Machine-learning estimates, not calculations

With ML-r2SCAN+rVV10, we obtain for cubic Ir3Ge7(110) on top of bcc V(110) an interfacial work of separation of 4.22 J m-2. Calculations on orthorhombic FeP2(001) on top of trigonal CaMg2As2(0001) with ML-r2SCAN+rVV10 yield an interfacial work of separation of 1.47 J m-2.